# Machine-learning estimates (not calculations)

Formula; Theory; Remark; Schottky barrier to the conduction band [eV]
La(111) [Fm-3m] on a Cs2TeCl6(110) [Fm-3m] substrate; ML-r²SCAN+rVV10 with HSE06 band edges; this method failed a lab check; 0.60
Cu2GeTe3(101) [Imm2] on a Sr2SnS4(010) [Ama2] substrate; ML-r²SCAN+rVV10 with HSE06 band edges; this method failed a lab check; 1.75
Ti2AlC(0001) [P6_3/mmc] on a GaSb(111)B [F-43m] substrate, coincidence cell 2; ML-r²SCAN+rVV10 with HSE06 band edges; this method failed a lab check; 0.54
I4/m Ti5Te4(110) on Fm-3m K2Te(111); ML-r²SCAN+rVV10 with HSE06 band edges; this method failed a lab check; 1.23
PtCoO2(0001) [R-3m] on a Li3Sb(110) [Fm-3m] substrate, coincidence cell 2; ML-r²SCAN+rVV10 with HSE06 band edges; this method failed a lab check; 0.60
YSi(001) [Cmcm] on a Si2CN4(100) [Aea2] substrate; ML-r²SCAN+rVV10 with HSE06 band edges; this method failed a lab check; 2.69
CoGa(110) [Pm-3m] on an AlAsO4(01-12) [P3_121] substrate; ML-r²SCAN+rVV10 with HSE06 band edges; this method failed a lab check; 1.78
TiAl3(101) [I4/mmm] on an In2O3(110) [Ia-3] substrate; ML-r²SCAN+rVV10 with HSE06 band edges; this method failed a lab check; -0.46
TiAl3(001) [I4/mmm] on a GaN(110) [F-43m] substrate; ML-r²SCAN+rVV10 with HSE06 band edges; this method failed a lab check; 0.69
LuS(100) [Fm-3m] on a Si2N2O(010) [Cmc2_1] substrate; ML-r²SCAN+rVV10 with HSE06 band edges; this method failed a lab check; 3.37
HfW2(100) [Fd-3m] on a SnSe(100) [Pnma] substrate; ML-r²SCAN+rVV10 with HSE06 band edges; this method failed a lab check; 0.14
R-3m PdCoO2(01-12) on P-3m1 BaMg2Bi2(0001); ML-r²SCAN+rVV10 with HSE06 band edges; this method failed a lab check; 0.71
Pt(110) [Fm-3m] on a CuInTe2(110) [I-42d] substrate; ML-r²SCAN+rVV10 with HSE06 band edges; this method failed a lab check; 0.31
Pm-3m ScPd3(100) on I4/mmm Pr2O2Te(102); ML-r²SCAN+rVV10 with HSE06 band edges; "this method failed a lab check; 4f levels left out"; 1.21
YP(100) [Fm-3m] on an InGaAs2(001) [P-4m2] [zincblende (100)] substrate; ML-r²SCAN+rVV10 with HSE06 band edges; this method failed a lab check; 0.57
Pm-3m MgPd(110) on F-43m ZnS(110); ML-r²SCAN+rVV10 with HSE06 band edges; this method failed a lab check; 1.29